Surrogate-model predictions

cubic YB6 (111) with a fcc Rh (111) overlayer; ML-estimated r²SCAN+rVV10; W_sep 3.8 J/m²
bcc Li (100) with a hexagonal Tb (10-11) overlayer; ML-estimated r²SCAN+rVV10; W_sep 1.3 J/m²
orthorhombic SrNbO3 (100) with a tetragonal V3B2 (201) overlayer; ML-estimated r²SCAN+rVV10; W_sep 3 J/m²
B2 HoRh (110) with a hexagonal ScTe (10-11) overlayer; ML-estimated r²SCAN+rVV10; W_sep 1.9 J/m²
orthorhombic Ru2Si (010) with a hexagonal MoC (10-10) overlayer; ML-estimated r²SCAN+rVV10; W_sep 4.8 J/m²
triclinic CaGe2O5 (10-1) with a CaCu5-type ThIr5 (10-10) overlayer; ML-estimated r²SCAN+rVV10 (remark: this method failed a lab check: work of separation); W_sep 2.6 J/m²
rhombohedral Ca2PI (10-14) with an orthorhombic Cu2SnTe3 (010) overlayer; ML-estimated r²SCAN+rVV10 (remark: this method failed a lab check: work of separation); W_sep 0.6 J/m²
orthorhombic CoGe2 (110) with a cubic LuMg (100) overlayer; ML-estimated r²SCAN+rVV10; W_sep 3.7 J/m²
hexagonal MnSb (10-10) with a cubic VN (100) overlayer; ML-estimated r²SCAN+rVV10; W_sep 0.8 J/m²
Im-3m V(110) on P63/mmc CuS(0001); ML-estimated r²SCAN+rVV10; W_sep 5 J/m²
hexagonal TiSe (10-10) with a cubic Co2MnSi (111) overlayer; ML-estimated r²SCAN+rVV10; W_sep 2.7 J/m²
hexagonal LiPd (10-11) with a tetragonal CuMnAs (001) overlayer; ML-estimated r²SCAN+rVV10; W_sep 2.8 J/m²